Learned estimates of DFT results for known or invented materials

At the ML-r²SCAN+rVV10 level, trigonal C$_{6}$H$_{15}$Mg$_{3}$SP$_{2}$ in P-3 shows an estimated volumetric deformation potential of the energy gap of -1.51 eV.

According to ML-r²SCAN+rVV10, monoclinic Sr$_{2}$GaSiP in P2$_{1}$/m has an estimated volumetric deformation potential of the energy gap of 1.20 eV.

At the ML-r2SCAN meta-GGA level, monoclinic Pb$_{2}$Ta$_{2}$O$_{7}$ in P2$_{1}$ shows an estimated volumetric deformation potential of the energy gap of 2.10 eV.

According to ML-r2SCAN meta-GGA, Dy6ZnO4(AsO4)4 in R-3m (remark: 4f levels left out) has an estimated volumetric deformation potential of the energy gap of -3.55 eV.

According to ML-r²SCAN+rVV10, orthorhombic SrCaZnSbP in Cmc2$_{1}$ has an estimated volumetric deformation potential of the energy gap of 1.61 eV.

According to ML-r²SCAN+rVV10, monoclinic PdPS$_{3}$ in C2/m has an estimated volumetric deformation potential of the energy gap of 1.57 eV.

According to ML-r²SCAN+rVV10, orthorhombic ordered SrTe$_{0.2}$Se$_{0.8}$ in Immm has an estimated volumetric deformation potential of the energy gap of 2.32 eV.

At the ML-r²SCAN+U level, monoclinic La$_{2}$Mn$_{2}$FeCo$_{2}$O$_{10}$ in P2$_{1}$ shows an estimated volumetric deformation potential of the energy gap of 1.31 eV.

According to ML-r²SCAN+rVV10, Sc3AlIn3BSe6S6 in P31m has an estimated volumetric deformation potential of the energy gap of 0.79 eV.

According to ML-r2SCAN meta-GGA, tetragonal SrZnSF$_{2}$ in P4mm has an estimated volumetric deformation potential of the energy gap of -4.43 eV.

At the ML-r²SCAN+rVV10 level, monoclinic C$_{13}$H$_{13}$F$_{3}$O$_{3}$S in Cc shows an estimated volumetric deformation potential of the energy gap of 0.76 eV.

According to ML-r2SCAN meta-GGA, triclinic CdHf$_{2}$O$_{5}$ in P-1 has an estimated volumetric deformation potential of the energy gap of -4.26 eV.

According to ML-r2SCAN meta-GGA, triclinic LaGe$_{3}$BiSe$_{4}$O$_{14}$ in P-1 has an estimated volumetric deformation potential of the energy gap of -1.26 eV.

According to ML-r2SCAN meta-GGA, monoclinic AlW$_{2}$IrO$_{8}$ in Cm has an estimated volumetric deformation potential of the energy gap of 0.29 eV.

According to ML-r2SCAN meta-GGA, LiBa4Si4N8F in P4nc has an estimated volumetric deformation potential of the energy gap of -2.27 eV.

At the ML-r²SCAN+rVV10 level, C7H16ClNO4 in P21 shows an estimated volumetric deformation potential of the energy gap of -0.91 eV.

According to ML-r²SCAN+rVV10, Ge12F18 in P-1 has an estimated volumetric deformation potential of the energy gap of 1.86 eV.

According to ML-r²SCAN+rVV10, Mg2CuO3 in P63mc has an estimated volumetric deformation potential of the energy gap of 0.55 eV.

At the ML-r2SCAN meta-GGA level, orthorhombic Dy$_{2}$SiS$_{5}$ in Pbam (remark: 4f levels left out) shows an estimated volumetric deformation potential of the energy gap of 0.90 eV.

At the ML-r2SCAN meta-GGA level, tetragonal LaCuTa$_{2}$O$_{7}$Br in P4/mmm shows an estimated volumetric deformation potential of the energy gap of -1.44 eV.

According to ML-r²SCAN+U, rhombohedral MoMnF$_{6}$ in R-3 has an estimated volumetric deformation potential of the energy gap of 0.25 eV.

At the ML-r²SCAN+rVV10 level, orthorhombic Ca$_{4}$Sb$_{2}$HfS$_{11}$ in Cmc2$_{1}$ shows an estimated volumetric deformation potential of the energy gap of 1.03 eV.

According to ML-r2SCAN meta-GGA, orthorhombic Sr$_{2}$GeO$_{4}$ in Pnma has an estimated volumetric deformation potential of the energy gap of -3.65 eV.

At the ML-r²SCAN+U level, RuSnCo₃O₃F₉ in Cc shows an estimated volumetric deformation potential of the energy gap of 0.64 eV.

According to ML-r2SCAN meta-GGA, YCuS2O8 in P-1 has an estimated volumetric deformation potential of the energy gap of 1.81 eV.

According to ML-r2SCAN meta-GGA, monoclinic KTbP$_{4}$O$_{12}$ in P2$_{1}$ (remark: 4f levels left out) has an estimated volumetric deformation potential of the energy gap of -3.64 eV.

At the ML-r2SCAN meta-GGA level, Mg4SnO6 in Cc shows an estimated volumetric deformation potential of the energy gap of -5.60 eV.

According to ML-r2SCAN meta-GGA, Ba2YPO6 in Fm-3m has an estimated volumetric deformation potential of the energy gap of -5.92 eV.

According to ML-r²SCAN+rVV10, tetragonal SrTe$_{2}$ in I4/mcm has an estimated volumetric deformation potential of the energy gap of 0.83 eV.

According to ML-r2SCAN meta-GGA, BaNd2Ti3O10 in Cmcm (remark: 4f levels left out) has an estimated volumetric deformation potential of the energy gap of -0.04 eV.

According to ML-r²SCAN+U, Ba2Ge3O8 in C2/m has an estimated volumetric deformation potential of the energy gap of -5.82 eV.

At the ML-r2SCAN meta-GGA level, orthorhombic SrZnZr$_{2}$N$_{4}$ in Cmcm shows an estimated volumetric deformation potential of the energy gap of 2.39 eV.